Estimates for ideal, clean interfaces

When Fm-3m NdS(100) covered by Fd-3m ZrW2(100) is calculated with ML-estimated r2SCAN+rVV10, the work of separation is 2.18 J/m².
We ran ML-estimated r2SCAN+rVV10 on P6/mmm Li3N(10-10) on P-4m2 Ga2AsP(100) [zincblende (110)] and found that its work of separation is 1.37 J/m².